Output of a DFT surrogate for known or invented materials:

At the ML-HSE level, CrFeF$_6$ in Pmm2, #25 shows a clamped-ion dielectric permittivity ε(∞) of 2.6.

According to ML-HSE06, on the structure from r²SCAN, Sr$_9$Cs$_2$Mg$_4$N$_{14}$ in C2/m, #12 has an ion-clamped dielectric constant from the HSE06 hybrid functional of 5.0.

According to ML-HSE, ordered Sc$_{0.25}$Al$_{0.75}$N in P3m1, #156 has a clamped-ion dielectric permittivity ε(∞) of 4.7.

According to ML-r²SCAN, Ba$_3$MoO$_6$ in Fm$\bar{3}$m, #225 has an ion-clamped dielectric constant (r²SCAN) of 4.5.